tetragonal Ru$_{2}$VSi [P4/mmm] was studied in ML-DFT (r2SCAN), where its minimum plasma frequency equals 1.59 eV.
Within ML-DFT (r2SCAN), trigonal CuPd$_{2}$Se$_{3}$ [P-3m1] is found to have a minimum plasma frequency of 1.11 eV.
tetragonal Y$_{4}$VBe [P4/mcc] was studied in ML-DFT (r2SCAN), where its minimum plasma frequency equals 1.39 eV.
Within ML-DFT (r2SCAN), tetragonal Ba$_{9}$CaGa$_{3}$Cu$_{2}$Ag$_{8}$ [I-42m] is found to have a minimum plasma frequency of 1.66 eV.
Within ML-DFT (r2SCAN), TaCrPt2 [P4/mmm] is found to have a minimum plasma frequency of 4.57 eV.
tetragonal CaLaPd$_{5}$Al$_{2}$ [P4/mmm] was studied in ML-DFT (r2SCAN), where its minimum plasma frequency equals 3.74 eV.
monoclinic Al$_{3}$CPoF [P2$_{1}$/m] was studied in ML-DFT (r2SCAN), where its minimum plasma frequency equals 0.94 eV.
Within ML-DFT (r2SCAN), tetragonal SrPtSn$_{6}$ [P4/mmm] is found to have a minimum plasma frequency of 3.67 eV.
La3C2In [P21/c] was studied in ML-DFT (r2SCAN), where its minimum plasma frequency equals 1.30 eV.
Al6Zn2IrRh7 [I4/mmm] was studied in ML-DFT (r2SCAN), where its minimum plasma frequency equals 4.35 eV.
rhombohedral Mn$_{6}$V$_{2}$GeW$_{6}$C$_{2}$ [R3m] was studied in ML-DFT (r2SCAN), where its minimum plasma frequency equals 1.35 eV.
Within ML-DFT (r2SCAN), orthorhombic MgNi$_{6}$Al$_{5}$ [Immm] is found to have a minimum plasma frequency of 6.15 eV.
Within ML-DFT (r2SCAN), monoclinic Ca$_{4}$Ni$_{2}$RuC$_{5}$ [C2/m] is found to have a minimum plasma frequency of 0.93 eV.
Within ML-DFT (r2SCAN), orthorhombic TiTaSi [Fddd] is found to have a minimum plasma frequency of 2.56 eV.
Within ML-DFT (r2SCAN), orthorhombic HfZrMnSiGe$_{2}$ [Pmmm] is found to have a minimum plasma frequency of 1.98 eV.
tetragonal Ba$_{2}$YAl$_{4}$Ga$_{3}$ [P-4m2] was studied in ML-DFT (r2SCAN), where its minimum plasma frequency equals 1.56 eV.